Neural-network predictions for possibly hypothetical materials

| Compound | Symmetry | Theory | Plasma energy ħω_p [eV] |
|---|---|---|---|
| Fe2GeIr | F-43m | ML-DFT (r2SCAN) | 5.33 |
| Bi2SnTe3Y6 | C2/m | ML-r²SCAN+rVV10 | 3.77 |
| Cu2Ni3Rh | Fddd | ML-DFT (r2SCAN) | 4.49 |
| CaLa5Zn4 | P4/mmm | ML-DFT (r2SCAN) | 2.72 |
| InZn5 | C2/m | ML-DFT (r2SCAN) | 9.17 |
| CoSn4Zn | I4/mcm | ML-DFT (r2SCAN) | 3.96 |
| Al9Ca3Mg2 | P-3c1 | ML-DFT (r2SCAN) | 4.12 |
| CoCu2Ge3In | F-43m | ML-DFT (r2SCAN) | 5.07 |
| Gd4CuSi4Pd3 | R-3m | ML-DFT (r2SCAN) | 3.04 |
| Ga4Rh | P4/mmm | ML-DFT (r2SCAN) | 6.39 |
| Au2Pt8Sn | C2/m | ML-DFT (r2SCAN) | 3.64 |
| In3Sr4U | Pmm2 | ML-DFT (r2SCAN) | 1.79 |